{"formula": "indium phosphide (InP)", "sg": "F-43m", "case": "indium-site nickel", "xc": "ML-HSE06", "remark": "further charges may be stable", "transition level above valence band (0/-1) [eV]": 0.36}